Estimates, from a fitted model

ML-estimated total thermal conductivity [W/(m K)]
Ca(HS)2 = 7.1
Zr0.84Y0.16O1.926 = 2.09
Tb2FeO4 = 2.83
holmium(III) selenide (Ho2Se3) = 1.98
LiSbCd (space group F-43m) = 3.28
Y0.15LiLu0.85F4 = 3.88
Ca2.88Fe0.09Mn0.03Al0.4Ga1.6Si3O12 = 4.34
Zn0.7Mg0.3Se = 4.23
Cd3STe2 (space group Cc, monoclinic) = 2.28
Gd2Dy2Yb2Si6O21 = 3.79
BaAl2SiSe6 = 0.73
BiLiPb = 16.8
Nb2SB0.84C0.16 = 21.3
LiZnFeF5 = 2.15
Sr2Be2As3 = 3.01
Sr5Bi6Se14 = 0.81
CaMg2P2 = 6.7
RbAg5Te3 = 0.193
Yb4P3 = 2.17
Sc4(P2Se6)3 (space group C2, monoclinic) = 3.47
NbMo3Se8 = 8.0
Tl3Te3As = 0.374
K3DyI2Br4O20 = 0.92
Sr2NdSbO6 = 2.21